Output of a DFT surrogate for known or invented materials (not first-principles results):

| Crystal | Space group | Theory | Result |
|---|---|---|---|
| PuGa2Si3Ag4Sb2 | #107 | ML-r2SCAN meta-GGA | bare plasma frequency ωpl 2.86 eV |
| Tc3Th2 | #63 | ML-r2SCAN meta-GGA | intraband plasma energy at the r2SCAN level 3.14 eV |
| Ca3Al6Zn3In4Ni4Sn5 | Pm | ML-r2SCAN meta-GGA | bare plasma frequency ωpl 3.89 eV |
| PdCuIn3Al3 | #223 | ML-r2SCAN meta-GGA | bare plasma frequency ωpl 5.91 eV |